README: all listed values are machine-learned estimates of what the stated method would give and should not be cited as calculations or measurements. Some random noise has been added.

Note that the ML-hybrid DFT (HSE06) binding energy (positive if they attract) (between neutral defects) for a Li–Pt defect pair (Li_i–Pt_i) in zinc-blende SiGe (an ordered alloy) is about 0.7 eV.
ML-hybrid DFT (HSE06) predicts the binding energy (positive if they attract) (between neutral defects) for a gold interstitial defect neighboring an oxygen interstitial defect in α-germanium to be 0.8 eV.
ML-hybrid DFT (HSE06) | Ge-site N adjacent to a Co interstitial defect in zinc-blende Si0.5Ge0.5 (an ordered alloy) | binding energy (positive if they attract) (between neutral defects) | 2.3 eV
Next is interstitial cobalt bound to a single Mg4V defect in silicon-I (remark: all defects neutral), where ML-hybrid DFT (HSE06) puts the interstitial-to-cluster binding energy at 2.5 eV.
In this work, the sequential binding energy (energy with which the preformed neutral cluster holds one further neutral interstitial) for a monovacancy with three Al substituted in its first shell in Ge after capturing a single platinum interstitial at the ML-hybrid DFT (HSE06) level is 4.4 eV.
The ML-hybrid DFT (HSE06) data give the interstitial detachment energy (cost of moving the added interstitial far from the cluster, all species neutral) for an interstitial zirconium atom attached to the vacancy-dopant cluster Be2V in Ge as 2.8 eV.
Our ML-hybrid DFT (HSE06) estimate of the binding energy E_b (neutral pair from neutral constituents, energy cost of separating the pair) for the Ge_Si-Sc_Si associate in diamond cubic Si is 0.02 eV.
As for the oxygen interstitial added to the vacancy-centred ZnV cluster in diamond cubic elemental silicon (Fd-3m), the sequential binding energy (energy with which the preformed neutral cluster holds one further neutral interstitial) with ML-hybrid DFT (HSE06) comes out at about 2.1 eV.
The ML-hybrid DFT (HSE06) value of the pairing energy for neutral defects (positive = bound) for Li at an interstitial site paired with Li at an interstitial site in zinc-blende SiGe (chemically ordered alloy) is 0.8 eV.
The binding energy E_b for neutral pair from neutral constituents (positive = bound) obtained with ML-hybrid DFT (HSE06) for a complex of an interstitial Mn atom and an interstitial Ni atom (Mn_i–Ni_i) in diamond-cubic Ge (Fd-3m) is 0.98 eV.
Modelling Pd_Si-Pt_Si in diamond cubic elemental silicon (Fd-3m, #227) with ML-hybrid DFT (HSE06), one finds that the pairing energy for neutral pair from neutral constituents (> 0 is attractive) is 0.3 eV.
The short answer is that the ML-hybrid DFT (HSE06) neutral-interstitial binding energy for the vacancy-dopant cluster In2V in diamond cubic Si (Fd-3m) with zirconium at an interstitial site attached is 2.3 eV.
Next is Cu on a lattice site adjacent to Be on a lattice site (CuGe–BeGe) in diamond-cubic germanium, where ML-hybrid DFT (HSE06) puts the association energy (neutral defects, energy released on pairing) at 0.88 eV.
The short answer is that the ML-hybrid DFT (HSE06) binding energy (positive if they attract) (between neutral defects) for the hafnium–hafnium complex (Hf(Si)–Hf(Si)) in diamond cubic Si (Fd-3m, no. 227) is 1.5 eV.
